## Y3Au2 on 4H-SiC(000-1)
ML-r2SCAN results
interfacial energy: 1.3 J m-2

## IrGe on F-terminated diamond(111)
ML-r2SCAN results
interfacial energy: -4.1 J m-2

## NiGa/4H-SiC(0001) metal-semiconductor junction
ML-r2SCAN results
interfacial energy: 1.6 J m-2

## CrB/AlGaN₂(0001) metal-semiconductor junction
ML-r2SCAN results
interfacial energy: 2.8 J m-2

## VN/H-terminated diamond(111) metal-semiconductor junction
ML-r2SCAN results
interfacial energy: 0.4 J m-2

## Fe/3C-SiC(100) metal-semiconductor junction
ML-r2SCAN results
interfacial energy: 3.9 J m-2

## Rh on β-Ga2O3(010)
ML-r2SCAN results
interfacial energy: 2.4 J m-2

## Pt₂Si/AlGaAs₂(001) metal-semiconductor junction
ML-r2SCAN results
interfacial energy: 0.7 J m-2

## PdAs₂/AlN(0001) metal-semiconductor junction
ML-r2SCAN results
interfacial energy: 2.2 J m-2

## Mo₂N/BP(001) metal-semiconductor junction
ML-r2SCAN results
interfacial energy: 1.2 J m-2

## Zr/AlGaSb₂(110) metal-semiconductor junction
ML-r2SCAN results
interfacial energy: -0.6 J m-2

## ScGa/Si(100) metal-semiconductor junction, with B segregation
ML-r2SCAN results
interfacial energy: 0.3 J m-2

## ScPd/InAs(110) metal-semiconductor junction
ML-r2SCAN results
interfacial energy: -0.2 J m-2

## Zr3Cu4Si2 on CdZnTe2(001)
ML-r2SCAN results
interfacial energy: 0.5 J m-2

## PdAs₂/O-terminated diamond(100) metal-semiconductor junction
ML-r2SCAN results
interfacial energy: -0.9 J m-2

## HfNi2Si2 on AlN(10-10)
ML-r2SCAN results
interfacial energy: 2.2 J m-2

## NiAs/InGaAs₂(001) metal-semiconductor junction
ML-r2SCAN results
interfacial energy: 0.9 J m-2

## Rh₂P/ZnS(001) metal-semiconductor junction
ML-r2SCAN results
interfacial energy: 1.3 J m-2

## YCo5 on 4H-SiC(0001)
ML-r2SCAN results
interfacial energy: 1.7 J m-2

## ZrSi/N-terminated diamond(100) metal-semiconductor junction
ML-r2SCAN results
interfacial energy: 2.1 J m-2

## Rh2Sb on CdTe(110)
ML-r2SCAN results
interfacial energy: 0.7 J m-2

## TiTe/ZnO(0001) metal-semiconductor junction
ML-r2SCAN results
interfacial energy: -3.7 J m-2

## Ti₃Cu₄/CdTe(110) metal-semiconductor junction
ML-r2SCAN results
interfacial energy: 0.3 J m-2

## HfRu/SiGe(110) metal-semiconductor junction
ML-r2SCAN results
interfacial energy: 1.0 J m-2